Estimated by a model fitted to DFT

Within ML-estimated HSE06, a complex of the V_O defect and the In-on-Hf substitution at nearest-neighbour separation in polar orthorhombic HfO2 [Pca21] (remark: shallow levels aren't counted) is found to have a +2/+1 thermodynamic level below the CBM of 5.74 eV. One Cl atom in an interstitial position immediately neighbouring Cl substituting for C in 4H-SiC [P63mc] was studied in ML-HSE06 (remark: shallow levels aren't counted), where its +1/0 transition level relative to the CBM (downward) equals 0.72 eV.